Estimates, from a fitted model

Columns: ML-estimated in-plane lattice constant [Å]; ML-estimated modulus of rigidity [GPa]
Rb3LiSe2 (No. 167): 5.54 8.9
LaGaNi5 (No. 194): 4.81 52
I4/mcm Cr3BiS: 5.22 39.9
Na0.98Fe0.8Co0.2O2 (No. 166): 3.42 58
R-3 Ba3H6As6Fe2O18: 7.9 21.0
Li3VP3NS9 (No. 198): 11.2 15.4
SrYbFeCuO5 (No. 99): 3.74 61
WNiC2 (No. 129): 3.11 149
La6Te2W (No. 189): 9.5 24.1
Mo0.49Mn0.51Se2 (No. 160): 3.85 18.8
NaMnC3O3 (No. 148): 6.8 20.0
CsAs4ClO6 (No. 191): 5.56 14.9
Co17Cr17Cu8Mn17Ni33In8 (No. 225): 4.24 66
Nd4ZrMg (No. 216): 8.2 18.5
V0.91Ti0.09 (No. 229): 6.14 43.6
InSiS3 (No. 162): 6.4 19.2
Fd-3m LuGa20V2: 13.8 37.7
Mn5Si0.89P0.11B2 (No. 140): 5.64 116
P63/m NiLi(SO4)3: 8.6 25.9
NaSrP (No. 189): 7.9 29.4
KSrSb (No. 189): 8.5 16.2
ZrPtAl (No. 190): 7.4 69
La(GaCd)2 (No. 139): 4.37 37.0